## CaMn4S5O15 (P-1), (01-1) surface
ML-r2SCAN+U results
ionization energy: 6.1 eV

## ZrMn2CP (Cmcm), (001) surface
ML-r2SCAN results
work function: 4.0 eV

## bilayer IrNiS4
ML-r2SCAN+rVV10 results
remark: this method failed a lab check
work of separation: 0.65 J/m²

## monolayer SnSe on Cu(110)
ML-r2SCAN+rVV10 with HSE06 band edges results
remark: this method failed a lab check
electron barrier: 0.6 eV

## ScAsO4 (scandium arsenate) (I41/amd), fluorine-for-oxygen substitution, under the most favorable growth conditions for the defect
ML-r2SCAN with HSE06 band edges results
remark: further charges may be stable
formation energy with Fermi level in mid gap: 1.3 eV

## CaAgP (P63/mmc), (10-12)-oriented surface
ML-r2SCAN results
ionization energy: 3.4 eV

## Hg(CN)2 (I-42d), carbon vacancy
ML-HSE06 results
remark: further charges may be stable
transition level above valence band (+1/0): 1.4 eV

## SrAl4 (I4/mmm), neutral aluminum vacancy, Al-rich conditions
ML-r2SCAN results
formation energy: 0.9 eV

## La3Ru4As13 (Pm-3n), (110)-oriented surface
ML-r2SCAN results
work function: 4.1 eV

## BaZn6Al2 (Pmna)
ML-r2SCAN results
predicted band gap: 0.0 eV

## InAlTeS6 (P42nm), (110)-oriented surface, from the bulk band edges
ML-HSE06 results
ionization energy: 6.5 eV

## ZnIn2HfP4 (P2/c), temperature: 300
ML-r2SCAN+rVV10 results
mean lattice thermal conductivity with one isotope of each element at 300 K by the Boltzmann equation in r2SCAN: 4 W/(m K)

## Ni3Te4 (Fd-3m), (100) surface
ML-r2SCAN results
work function: 4.8 eV

## FrRbLaYbS4 (P-1), La migration by the interstitial mechanism, charge: 1, path: the easiest
ML-r2SCAN on a learned potential's paths results
migration barrier: 1.2 eV

## PbTi2O6 (C2/m)
ML-r2SCAN+rVV10 results
shear modulus: 69 GPa

## amorphous sodium lanthanum zirconium oxide (La/(Na+La+Zr) = 0.24, Zr/(Na+La+Zr) = 0.06)
ML-r2SCAN+rVV10 results
remark: a learned potential made the glass
density: 4.1 g/cm³